AlSiHfON glass (26.9 at.% Al, 10.8 at.% Si, 2.4 at.% Hf, 46.1 at.% O and 13.8 at.% N)
functional: ML-r2SCAN+rVV10
remark: a learned potential made the glass
formation energy per atom (E_form): -2.69 eV/atom